Machine-learning estimates for possibly hypothetical materials.

ML-DFT-r2SCAN run on Y3ScGa4O12 in Pm finished: formation energy from the elements = -3.0 eV/atom
ML-DFT-r2SCAN run on KMgHfF7 in P21/c finished: formation energy from the elements = -3.8 eV/atom